| crystal | functional | remark | formation energy [eV/atom] |
|---|---|---|---|
| non-crystalline B2O3-Nb2O5-SiO2 (molar ratio 42.3:37.8:19.8) | ML-r2SCAN+rVV10 | a learned potential made the glass | -2.68 |
| non-crystalline La47S40Ge13 | ML-r2SCAN+rVV10 | a learned potential made the glass | -1.79 |
| amorphous Ta88Al12 oxide | ML-r2SCAN+rVV10 | a learned potential made the glass | -3.04 |
| amorphous Bi43B30Lu21In6 oxynitride with 42% N | ML-r2SCAN+rVV10 | a learned potential made the glass | -1.63 |